# Values estimated by a neural network (not first-principles results)

Ti3N2 (space group R-3m) was studied in ML-r2SCAN, quasi-harmonic to first order, where its r²SCAN orientation-averaged coefficient of linear thermal expansion at 300 K equals 6.2 ppm/°C.
Within ML-r2SCAN+D4, Nb2ZnO3(CrO4)3 (space group P-1) is found to have a predicted bandgap of 2.29 eV.